{"formula": "monoclinic Cr3Mg2S8Y", "sg": "C2/m", "case": "300 K", "xc": "ML-DFT (r2SCAN)", "thermal-conductivity-weighted median phonon lifetime [ps]": 29.4}